Values estimated by a neural network for known or invented materials

AlB2Cr2 in Cmmm, No. 65, (041) surface plane / ML-DFT-r2SCAN / WF 4.74 eV
1L-PtTe2 supported on Rh(111) / ML-r2SCAN+rVV10 / work of separation without relaxation 2.02 J/m²
O7S2Zn in P-1, No. 2, (010) surface plane / ML-DFT-r2SCAN / surface formation energy 0.28 J/m²
Cs2O6SbYZn2 in P1, No. 1, (10-2) surface plane / ML-DFT-r2SCAN / surface formation energy 0.49 J/m²
double perovskite Ba2CaO6Te, (311) surface plane, from the bulk band edges / ML-DFT-r2SCAN / IP 4.84 eV
N-terminated MoN(11−20)–Na(110) interface / ML-r2SCAN+rVV10 (remark: this method failed a lab check) / work of separation W_sep 1.15 J/m²
2L-HgIn2S4 (SG 160) / ML-r2SCAN+rVV10 (remark: this method failed a lab check) / ideal work of separation 0.439 J/m²
amorphous 70.9HfO2-14B2O3-12.8ZnO-2.3Sc2O3 (mol%) / ML-DFT-r2SCAN (remark: a learned potential made the glass) / DC dielectric constant 15.1
BiLiS2 in Fdd2, No. 43, vacancy on the sulfur sublattice (V_S) / ML-r2SCAN+rVV10 with HSE06 band edges (remark: further charges may be stable) / acceptor level (−1/0) above Ev 1.31 eV
Cu2Al2SeS3 in C2, No. 5, substitutional Nd impurity at the Cu site / ML-r2SCAN with HSE06 band edges (remark: further charges may be stable; 4f levels left out) / acceptor level (−1/0) above Ev 2.59 eV
Cd3Ga2Mg12O18 in P-3, No. 147 / ML-DFT-r2SCAN / electron effective mass m* 0.37 m_e
BaCd4SSe4 in Imm2, No. 44 / ML-DFT-r2SCAN / electronic part of the relative permittivity at the r²SCAN level 6.07
amorphous La78P22 oxide / ML-r2SCAN with HSE06's shift (remark: a learned potential made the glass; this method failed a lab check) / predicted Tauc band gap 5.39 eV
PdZn/β-Ga2O3(010) Schottky contact / ML-DFT-r2SCAN / interfacial energy γ 1.81 J/m²
Cu4Ni5Pt5Zr2 in I4/mmm, No. 139 / ML-DFT-r2SCAN / modulus of rigidity (G) 79 GPa
As4BGa3 in Cm, No. 8, gallium-on-arsenic antisite (Ga_As) / ML-DD-RSH-CAM (remark: further charges may be stable) / acceptor level (−1/0) above Ev 0.39 eV
elpasolite-type F6GaH8N2Na / ML-DFT-r2SCAN / predicted bandgap 7.08 eV
amorphous 29Al2O3-45.2SrO-25.8ZrO2 (mol%) / ML-DFT-r2SCAN (remark: a learned potential made the glass) / DC dielectric constant 12.3
amorphous Nb65Al19Zr16 oxide / ML-DFT-r2SCAN (remark: a learned potential made the glass) / DC dielectric constant 19.5
film of ScNi2(111) on CaAl4O7(100) / ML-r2SCAN+rVV10 with HSE06 band edges (remark: this method failed a lab check) / φBn 0.86 eV
In3NiSc8 in P63mc, No. 186 / ML-DFT-r2SCAN / intraband plasma energy at the r2SCAN level 0.96 eV
CaKO5Re in P-1, No. 2 / ML-DFT-r2SCAN / electron effective mass m* 4.1 m_e
Ag4Cd3N11O in Pmma, No. 51 / ML-r2SCAN+U / modulus of rigidity (G) 18.4 GPa
CrPt3/Ge(100) Schottky contact / ML-r2SCAN with HSE06 band edges (remark: this method failed a lab check) / φBn 0.65 eV